Approximate values from a learned model for real and hypothetical materials (not simulated directly):

a-Se<sub>0.44</sub>Sb<sub>0.41</sub>Te<sub>0.12</sub>S<sub>0.03</sub> | ML-r²SCAN with HSE06's shift (remark: a learned potential made the glass; this method failed a lab check) | estimated Tauc optical gap: 1.1 eV
Ba<sub>2</sub>InN<sub>4</sub>Sb [Pmn2<sub>1</sub>, No. 31], In<sub>Ba</sub> center | ML-HSE (remark: further charges may be stable) | trap level E<sub>t</sub> − E<sub>v</sub> (+1/0): 1.6 eV
Ag2CuGa [P4/mmm] | ML-r²SCAN | estimated E<sub>gap</sub>: 0.0 eV
Ge<sub>0.40625</sub>Si<sub>0.59375</sub>/Ge<sub>0.15625</sub>Si<sub>0.84375</sub> heterostructure, (110) orientation, at the in-plane lattice constant of Ge | ML-HSE06 + spin-orbit coupling (remark: this method failed a lab check) | valence band offset (Si<sub>0.59375</sub>Ge<sub>0.40625</sub> relative to Si<sub>0.84375</sub>Ge<sub>0.15625</sub>): 0.1 eV
C<sub>26</sub>H<sub>38</sub>N<sub>2</sub> [P-1, No. 2] | ML-r²SCAN | bulk modulus B: 10 GPa
CuTe [R3m], Te and Cu on each other's sites, charge: 0 | ML-r²SCAN | defect formation energy E<sub>form</sub> of a closely spaced antisite pair: 2.4 eV
TaGa2 [Fddd] | ML-GGA-PBEsol | electrical resistivity at 300 K: 26 uOhm cm
Dy2Ir2Cr [Immm] | ML-r²SCAN | enthalpy of formation: -0.7 eV per atom
As<sub>2</sub>S<sub>6</sub>ScZr [P-31c, No. 163] | an ML model of a calculation of effective masses (r²SCAN on HSE06's structure, without spin-orbit coupling) | mean hole effective mass m<sub>h</sub>*: 1.6 mₑ
SiTi<sub>9</sub> [I4<sub>1</sub>/a, No. 88], (121) surface plane | ML-r²SCAN | E<sub>vac</sub> − E<sub>F</sub>: 4.1 eV
Sr3WO6 [P21/c] | ML-r²SCAN+rVV10 | CBM effective mass: 1.1 mₑ
CdGeS<sub>4</sub>Sr [Ama2, No. 40] | ML-r²SCAN+rVV10 | enthalpy of formation: -1.2 eV per atom
Pd(111) on Ta2C(0001) (anti-CdI2 structure) | ML-r²SCAN+rVV10 (remark: this method failed a lab check) | interfacial cleavage energy: 5.6 J/m²
PdS2O6F2 [P-3] | ML-r²SCAN+rVV10 | hole effective mass: 6 mₑ
film of RuAl(110) on YTaO<sub>4</sub>(010) (M′-fergusonite type) | ML-r²SCAN+rVV10 (remark: this method failed a lab check) | interfacial cleavage energy: 0.9 J/m²
Hf3Bi [Cmcm] | ML-r²SCAN | ω<sub>p</sub>: 2.7 eV